{"compound": "monolayer MoSi2N4 on Rh(100)", "method": "ML-r2SCAN+rVV10 with HSE06 band edges", "remark": "this method failed a lab check", "ΦBn [eV]": 0.40}
{"compound": "1L MoSSe (S side down) contacted by graphite", "method": "ML-r2SCAN+rVV10 with HSE06 band edges", "remark": "this method failed a lab check", "ΦBn [eV]": 0.21}
{"compound": "1L α-In2Se3 (tetrahedral In down) contacted by Bi(01-12)", "method": "ML-r2SCAN+rVV10 with HSE06 band edges", "remark": "this method failed a lab check", "ΦBn [eV]": 0.29}
{"compound": "monolayer α-In2Se3 (tetrahedral In down) on NbN(100)", "method": "ML-r2SCAN+rVV10 with HSE06 band edges", "remark": "this method failed a lab check", "ΦBn [eV]": 0.00}
{"compound": "monolayer MoS2 on Cu3Au(111)", "method": "ML-r2SCAN+rVV10 with HSE06 band edges", "remark": "this method failed a lab check", "ΦBn [eV]": 0.50}
{"compound": "1L PtTe2 contacted by Re(0001)", "method": "ML-r2SCAN+rVV10 with HSE06 band edges", "remark": "this method failed a lab check", "ΦBn [eV]": 0.92}
{"compound": "monolayer MoSe2 on Fe(110)", "method": "ML-r2SCAN+rVV10 with HSE06 band edges", "remark": "this method failed a lab check", "ΦBn [eV]": 0.79}
{"compound": "monolayer ZrSe2 on Sb(0001)", "method": "ML-r2SCAN+rVV10 with HSE06 band edges", "remark": "this method failed a lab check", "ΦBn [eV]": 0.21}
{"compound": "monolayer phosphorene on Hf(0001)", "method": "ML-r2SCAN+rVV10 with HSE06 band edges", "remark": "this method failed a lab check", "ΦBn [eV]": 0.79}
{"compound": "1L InSe contacted by TiN(100)", "method": "ML-r2SCAN+rVV10 with HSE06 band edges", "remark": "this method failed a lab check", "ΦBn [eV]": -0.11}
{"compound": "1L phosphorene contacted by VS2", "method": "ML-r2SCAN+rVV10 with HSE06 band edges", "remark": "this method failed a lab check", "ΦBn [eV]": 1.28}
{"compound": "1L BiOCl contacted by Y(0001)", "method": "ML-r2SCAN+rVV10 with HSE06 band edges", "remark": "this method failed a lab check", "ΦBn [eV]": 0.33}
{"compound": "monolayer GaS on VSe2", "method": "ML-r2SCAN+rVV10 with HSE06 band edges", "remark": "this method failed a lab check", "ΦBn [eV]": 1.58}
{"compound": "1L HfS2 contacted by Mo(111)", "method": "ML-r2SCAN+rVV10 with HSE06 band edges", "remark": "this method failed a lab check", "ΦBn [eV]": 0.38}
{"compound": "1L WSSe (S side down) contacted by Zn(0001)", "method": "ML-r2SCAN+rVV10 with HSE06 band edges", "remark": "this method failed a lab check", "ΦBn [eV]": 0.37}
{"compound": "1L ZrS3 contacted by RhTe2", "method": "ML-r2SCAN+rVV10 with HSE06 band edges", "remark": "this method failed a lab check", "ΦBn [eV]": 0.48}
{"compound": "monolayer SnSe on Sn(100)", "method": "ML-r2SCAN+rVV10 with HSE06 band edges", "remark": "this method failed a lab check", "ΦBn [eV]": 0.72}
{"compound": "1L Bi2Se3 contacted by Tl(0001)", "method": "ML-r2SCAN+rVV10 with HSE06 band edges", "remark": "this method failed a lab check", "ΦBn [eV]": -0.89}
{"compound": "1L WSe2 contacted by Ru(10-11)", "method": "ML-r2SCAN+rVV10 with HSE06 band edges", "remark": "this method failed a lab check", "ΦBn [eV]": 0.87}
{"compound": "1L MoSSe (Se side down) contacted by PdTe2", "method": "ML-r2SCAN+rVV10 with HSE06 band edges", "remark": "this method failed a lab check", "ΦBn [eV]": 1.09}
{"compound": "1L PdSe2 contacted by Ag(110)", "method": "ML-r2SCAN+rVV10 with HSE06 band edges", "remark": "this method failed a lab check", "ΦBn [eV]": 0.69}
{"compound": "1L MoS2 contacted by Cd(0001)", "method": "ML-r2SCAN+rVV10 with HSE06 band edges", "remark": "this method failed a lab check", "ΦBn [eV]": 0.23}
{"compound": "monolayer BiOBr on TaSe2", "method": "ML-r2SCAN+rVV10 with HSE06 band edges", "remark": "this method failed a lab check", "ΦBn [eV]": 0.73}
{"compound": "1L BiOBr contacted by VTe2", "method": "ML-r2SCAN+rVV10 with HSE06 band edges", "remark": "this method failed a lab check", "ΦBn [eV]": -0.01}